Surrogate-model predictions

According to surrogate r²SCAN+rVV10, Ca(001)/rhombohedral MoB2-structured MoB₂(011̄2) (remark: this method has passed no lab check, and failed one on pairs that react) has a work of separation of 2.44 J/m².

At the surrogate r²SCAN+rVV10 level, P212121 Ag2SiO3(001) on P21/m TiS3(001) shows a work of separation of 0.51 J/m².

At the surrogate r²SCAN+rVV10 level, a film of R3̄m Bi₄Se₃(0001) on I4/mmm Ca₄P₂O(001) (remark: this method failed a lab check: work of separation) shows a work of separation of 0.51 J/m².

According to surrogate r²SCAN+rVV10, a film of Fm3̄m Al(100) on I4₁/a CaMoO₄(001) (remark: this method failed a lab check: work of separation) has a work of separation of 0.84 J/m².

According to surrogate r²SCAN+rVV10, a film of Fm3̄m TaN(100) on Pnnm InS(010) (remark: this method failed a lab check: work of separation) has a work of separation of 1.74 J/m².

At the surrogate r²SCAN+rVV10 level, Fm-3m Ni(100) on Fddd TiSi2(010) shows a work of separation of 4.58 J/m².

At the surrogate r²SCAN+rVV10 level, a film of R3̄m Bi₂Te₃(0001) on F4̄3m CuI(111)B shows a work of separation of 0.26 J/m².

According to surrogate r²SCAN+rVV10, a film of Fm3̄m NaBr(100) on I4̄2d CdSnAs₂(100) has a work of separation of 0.19 J/m².